Machine-learning estimates, not calculations

With estimated r2SCAN+rVV10, we obtain for a Pd(111)/As2Te3(100) stack (remark: this method failed a lab check: work of separation) an ideal work of separation (W_sep) of 2.14 J m⁻².
With estimated r2SCAN+rVV10, we obtain for a film of Ag(001) on Sr-ended SrMoO3(001) (remark: this method has passed no lab check, and failed one on pairs that react) a separation work of 1.02 J m⁻².
With estimated r2SCAN+rVV10, we obtain for a La2Zr2O7(110)/CdZnTe2(100) [zincblende (110)] stack an ideal work of separation (W_sep) of 0.48 J m⁻².
With estimated r2SCAN+rVV10, we obtain for I4/m Ti5Se4(110) on R-3m CdCN2(01-12) (remark: this method failed a lab check: work of separation) an ideal work of separation (W_sep) of 0.92 J m⁻².
Calculations on a hexagonal Co(0001)/HfGe2(010) stack with estimated r2SCAN+rVV10 yield an ideal work of separation (W_sep) of 3.64 J m⁻².
Calculations on an YH2(110)/Si2N2O(110) stack with estimated r2SCAN+rVV10 (remark: this method failed a lab check: work of separation) yield an ideal work of separation (W_sep) of 2.24 J m⁻².
With estimated r2SCAN+rVV10, we obtain for a MnPd(110)/Pt2Si(112) stack an ideal work of separation (W_sep) of 3.26 J m⁻².
With estimated r2SCAN+rVV10, we obtain for an YPt2(100)/CaZnF4(001) stack (remark: this method failed a lab check: work of separation) an ideal work of separation (W_sep) of 1.73 J m⁻².
Calculations on P4/mmm TiAlN2(110) [rock salt (100)] on P6/mmm NdGa2(10-12) with estimated r2SCAN+rVV10 yield an ideal work of separation (W_sep) of 1.62 J m⁻².
Calculations on a Nb3Se4(10-10)/Ti4O5(101) stack with estimated r2SCAN+rVV10 yield an ideal work of separation (W_sep) of 1.87 J m⁻².
Calculations on a NbTe2(20-1)/CuAu3(111) stack with estimated r2SCAN+rVV10 yield an ideal work of separation (W_sep) of 0.98 J m⁻².
With estimated r2SCAN+rVV10, we obtain for a Bi2Ir2O7(100)/Rb2CaH4(001) stack (remark: this method failed a lab check: work of separation) an ideal work of separation (W_sep) of 0.67 J m⁻².
With estimated r2SCAN+rVV10, we obtain for a ZrTe3(001)/Zr5Te4(110) stack an ideal work of separation (W_sep) of 0.81 J m⁻².
With estimated r2SCAN+rVV10, we obtain for a Pt(100)/InGaAs2(100) [zincblende (110)] stack (remark: this method failed a lab check: work of separation) an ideal work of separation (W_sep) of 3.05 J m⁻².
Calculations on an AgInS2(101)/SrBi2O4(100) stack with estimated r2SCAN+rVV10 yield an ideal work of separation (W_sep) of 0.42 J m⁻².
Calculations on Fm-3m ScSe(100) on P63/mmc Ti3AlC2(0001) with estimated r2SCAN+rVV10 yield an ideal work of separation (W_sep) of 2.49 J m⁻².
With estimated r2SCAN+rVV10, we obtain for a HfH2(101)/Ag2BaGeS4(100) stack (remark: this method failed a lab check: work of separation) an ideal work of separation (W_sep) of 0.88 J m⁻².
Calculations on I-42m Cu2CdSnTe4(001) on Pnnm CaCl2(010) with estimated r2SCAN+rVV10 yield an ideal work of separation (W_sep) of 0.22 J m⁻².
Calculations on I4/mcm Ta5Ge3(110) on Pm-3m ScAl3(111) with estimated r2SCAN+rVV10 yield an ideal work of separation (W_sep) of 3.37 J m⁻².
Calculations on a LaRu2(110)/Ti2AlC(0001) stack with estimated r2SCAN+rVV10 yield an ideal work of separation (W_sep) of 4.2 J m⁻².
Calculations on a MgCu2(100)/VIr3(110) stack with estimated r2SCAN+rVV10 yield an ideal work of separation (W_sep) of 3.88 J m⁻².
With estimated r2SCAN+rVV10, we obtain for a TaB2(10-12)/NiSb(0001) stack an ideal work of separation (W_sep) of 3.76 J m⁻².
Calculations on P63/mcm Sc5Ge3(10-10) on Fm-3m AgBr(110) with estimated r2SCAN+rVV10 (remark: this method failed a lab check: work of separation) yield an ideal work of separation (W_sep) of 2.17 J m⁻².
Calculations on a Ni3Ge(100)/tetragonal ZrO2(100) stack with estimated r2SCAN+rVV10 (remark: this method failed a lab check: work of separation) yield an ideal work of separation (W_sep) of 1.91 J m⁻².
With estimated r2SCAN+rVV10, we obtain for R-3c Al2O3(01-12) on Fm-3m RbCl(110) an ideal work of separation (W_sep) of 0.54 J m⁻².
Calculations on a CoGa(110)/LuMg(100) stack with estimated r2SCAN+rVV10 yield an ideal work of separation (W_sep) of 3.2 J m⁻².
Calculations on a film of Pt(001) on baddeleyite-type ZrO2(111) with estimated r2SCAN+rVV10 (remark: this method failed a lab check: a work of adhesion's change between two substrates) yield a separation work of 1.34 J m⁻².
Calculations on a CoGe(110)/LuPd(110) stack with estimated r2SCAN+rVV10 yield an ideal work of separation (W_sep) of 2.91 J m⁻².
Calculations on a β-W(110)/KPrO2(10-14) stack with estimated r2SCAN+rVV10 (remark: this method failed a lab check: work of separation) yield an ideal work of separation (W_sep) of 1.29 J m⁻².
Calculations on Fd-3m Fe3O4(100) on P63mc MoN(10-10) with estimated r2SCAN+rVV10 yield an ideal work of separation (W_sep) of 2.56 J m⁻².
Calculations on P63mc CdSe(0001)B on P-3c1 Mg4Ta2O9(0001) with estimated r2SCAN+rVV10 yield an ideal work of separation (W_sep) of 0.74 J m⁻².
With estimated r2SCAN+rVV10, we obtain for a ScAl3(110)/ScPt3(111) stack an ideal work of separation (W_sep) of 3.57 J m⁻².